Machine-learning estimates, not calculations

Within ML-r²SCAN+rVV10, the cubic PdCu3(110)/cubic CuI(110) interface (remark: this method failed a lab check: work of separation) is found to have a work of separation (WoS) of 1.4 J/m².
the cubic Cu15Si4(110)/trigonal CaZn2As2(10-11) interface was studied in ML-r²SCAN+rVV10 (remark: this method failed a lab check: work of separation), where its work of separation (WoS) equals 1.5 J/m².
R-3m PtCoO2(0001) on P6222 TaGe2(0001) was studied in ML-r²SCAN+rVV10, where its work of separation (WoS) equals 5.7 J/m².
Within ML-r²SCAN+rVV10, the rhombohedral LiPb(11-20)/tetragonal TiAl3(101) interface is found to have a work of separation (WoS) of 1.7 J/m².
the tetragonal Nb5Si3(100)/TiSi2(010) (Cmcm) interface was studied in ML-r²SCAN+rVV10, where its work of separation (WoS) equals 4.6 J/m².
Fm-3m La(111) on I41md NbAs(001) was studied in ML-r²SCAN+rVV10, where its work of separation (WoS) equals 3.4 J/m².
the cubic LiZn(100)/hexagonal MgB2(10-10) interface was studied in ML-r²SCAN+rVV10, where its work of separation (WoS) equals 2.8 J/m².
the cubic Ni3Ge(100)/cubic LaNi2(110) interface was studied in ML-r²SCAN+rVV10, where its work of separation (WoS) equals 3.9 J/m².
Within ML-r²SCAN+rVV10, the orthorhombic TaB(010)/tetragonal CdGeAs2(110) interface (remark: this method failed a lab check: work of separation) is found to have a work of separation (WoS) of 3.4 J/m².
the cubic FeNi3(111)/trigonal Sc2C(01-11) interface was studied in ML-r²SCAN+rVV10, where its work of separation (WoS) equals 3.3 J/m².
the cubic Cr3Si(110)/cubic TiC(100) interface was studied in ML-r²SCAN+rVV10, where its work of separation (WoS) equals 4.2 J/m².
the tetragonal CrO2(100)/cubic NbC(100) interface was studied in ML-r²SCAN+rVV10, where its work of separation (WoS) equals 1.9 J/m².